Read every value below as a machine-learned estimate of what the stated method would give, not as a calculation or measurement. Some random noise has been added.

This section concerns the complex formed by a F-on-O substitution and an Au-on-Zr substitution in monoclinic zirconium oxide (No. 14), whose E_b for neutral defects (energy released on pairing) in estimated DFT-HSE06 is about 3.8 eV.
For the dopant segregation energy (positive if the dopant prefers the semiconductor interior to every interface site) of an interface between Ti2Ga3 and Ge (111) containing an extra copper atom between lattice sites (remark: an idealized interface), estimated DFT-r2SCAN yields -2.0 eV.
For a palladium interstitial defect next to substitutional antimony (Pd_i–Sb_Ge) in diamond-cubic germanium, the pairing energy (energy cost of separating the pair) for neutral pair from neutral constituents expected from estimated DFT-HSE06 is about 0.7 eV.
With exchange and correlation described by estimated DFT-HSE06, the E_bind for neutral defects (energy cost of separating the pair) for Al on W's site next to interstitial F in 2H-WS2 (P63/mmc) is 1.09 eV.
